formula, symmetry, method, average electron effective mass [m_0]
monoclinic BaSiSe₃, "C2/m, no. 12", ML-r²SCAN+rVV10, 0.9